A fitted model's guesses (not first-principles results)

ML-r2SCAN+D4 run on Cu2PtI3 (Imm2), (010) surface finished: workfunction = 5.2 eV
ML-r2SCAN+rVV10 run on (0001) Cs3Pd5Bi2 surface (P-3m1) finished: workfunction = 1.8 eV
ML-DFT (PBEsol) run on (110) CaSi2Cd5 surface (Immm) finished: workfunction = 3.7 eV
ML-r2SCAN meta-GGA run on (110) Lu2Zr4In3N3 surface (Cmcm) finished: workfunction = 3.3 eV
ML-r2SCAN meta-GGA run on (103) LaAgPtGa2 surface (P4/nmm) finished: workfunction = 3.8 eV
ML-r2SCAN meta-GGA run on (211) AuGa2Al surface (P4/mmm) finished: workfunction = 4.3 eV
ML-r2SCAN meta-GGA run on (10-12) NbV2C2Se2 surface (P-3m1) finished: workfunction = 4.8 eV
ML-r2SCAN meta-GGA run on HfSc2MnAl5Co13 (Pmmm), (101) surface finished: workfunction = 4.0 eV